# Properties predicted by machine learning for real and hypothetical materials (not simulated directly)

crystal & symmetry & system & theory & remark & result \\
\hline
TiSb/AlN (0001) stack & - & - & ML-r²SCAN & - & specific interface energy γ$_{i}$ 1.84 J/m2 \\
Rb$_{7}$O$_{2}$(VO$_{4}$) & P2$_{1}$ & (0 1 1) surface & ML-r²SCAN & - & surface energy per unit area 0.23 J/m2 \\
SrHf$_{2}$N$_{4}$ & I$\bar{4}$2d & - & ML-r²SCAN & - & rigidity modulus 45.8 GPa \\
Pd3W on amorphous HfO2 & - & - & ML-r²SCAN & a learned potential made the glass & work of separation with slabs frozen at the interface geometry 1.25 J/m2 \\
Na$_{3}$Ca$_{3}$GaSb$_{4}$ & P6$_{3}$mc & - & ML-r²SCAN and r²SCAN+rVV10 & - & static dielectric constant 15.7 \\
MgAu2In & Fm-3m & - & ML-r²SCAN & - & bare plasma frequency ω$_{pl}$ 8.51 eV \\
amorphous scandium zirconium oxide (Sc$_{0.63}$Zr$_{0.37}$O$_{1.685}$) & - & - & ML-r²SCAN with HSE06's shift & a learned potential made the glass; this method failed a lab check & predicted optical band gap (Tauc) 5.24 eV \\
amorphous SiO$_{2}$/HfO$_{2}$ with a mixed-oxide dipole layer (75% P, 25% Sr) & - & - & ML-r²SCAN & a learned potential made the glass; this method failed a lab check; the HfO2 is largely crystalline & threshold voltage shift -0.615 V \\
P4/nmm HfSiS(001) on P3221 SiO2(10-10) & - & - & ML-r²SCAN+rVV10 & this method failed a lab check & separation work 1.21 J/m2 \\
Rh5Bi2 & C2/m & (101) surface & ML-r²SCAN & - & surface energy per unit area 1.12 J/m2 \\
CaZn/HfSiO$_{4}$ & - & - & ML-r²SCAN & a learned potential made the glass & work of separation with slabs frozen at the interface geometry 2.28 J/m2 \\
Mn$_{3}$FeGe$_{2}$ & Ibam & (0 1 0) surface & ML-RPBE & - & ΔE_S (RPBE) -0.74 eV \\